SeMn2CO6 (No. 146) by ML-r2SCAN+U → bulk elastic modulus 81 GPa
La2AgZn3Ge4 (No. 115) by ML-r2SCAN → bulk elastic modulus 82 GPa
GaSnNbO6 (No. 102) by ML-LDA → bulk elastic modulus 225 GPa
Ta5Ti10In2Sb3 (No. 164) by ML-r2SCAN → bulk elastic modulus 140 GPa